Rough figures, taken from calculations and perturbed at random.

The approximate r²SCAN+rVV10 with HSE06 band edges number for the band offset VBM(film) − VBM(substrate) of cubic SrTiO₃ (110)/monoclinic La₂Si₂O₇ (011) is -0.7 eV.
The band offset VBM(film) − VBM(substrate) obtained with approximate r²SCAN+rVV10 with HSE06 band edges for orthorhombic AlGaN₂ (010) [wurtzite (10-10)]/monoclinic MgWO₄ (010) is about 2.47 eV.
Note that the approximate r²SCAN+rVV10 with HSE06 band edges band offset VBM(film) − VBM(substrate) for pyrochlore La₂Zr₂O₇ (110)/orthorhombic Sb₂S₃ (100) is -1.7 eV.
Estimated band offset VBM(film) − VBM(substrate) for R3m GeTe(11-20) on Fm-3m RbH(110) (approximate r²SCAN+rVV10 with HSE06 band edges): 3.5 eV.
The approximate r²SCAN+rVV10 with HSE06 band edges data give the band offset VBM(film) − VBM(substrate) for rhombohedral KLaO₂ (10-14)/monoclinic AlGa₃N₄ (010) [wurtzite (11-20)] as about -1.27 eV.
Approximate r²SCAN+rVV10 with HSE06 band edges puts the band offset VBM(film) − VBM(substrate) for P4mm BaTiO3(100) on P-3m1 SrZn2As2(10-11) at about -3.35 eV.
The approximate r²SCAN+rVV10 with HSE06 band edges result for the band offset VBM(film) − VBM(substrate) of cubic ZnSe (110)/orthorhombic RbO (011) is about -1.5 eV.
